# ML estimates for known or invented materials (not first-principles results)

amorphous (Ge0.57Si0.43)O2 was studied in ML-r²SCAN with HSE06's shift (remark: a learned potential made the glass; this method failed a lab check), where its predicted Tauc gap equals 5.47 eV.

Within ML-r²SCAN with HSE06's shift, amorphous hafnium silicon zirconium yttrium oxide (Hf0.39Si0.38Zr0.14Y0.09O1.955) (remark: a learned potential made the glass; this method failed a lab check) is found to have a predicted Tauc gap of 5.68 eV.